Neural-network predictions for real and hypothetical materials (not first-principles results):

When a dilute Mn impurity in scandium (P63/mmc) is calculated with ML-r2SCAN, the solution energy relative to the elemental solute is 0.29 eV.